A fitted model's guesses for materials that may not exist (not first-principles results):

tetragonal LaCoNiZn2 in #119
functional: ML-r²SCAN
minimum unscreened ħω_p over polarizations: 2.20 eV

orthorhombic ScMg2Zr4 in #65
functional: ML-r²SCAN
minimum unscreened ħω_p over polarizations: 2.10 eV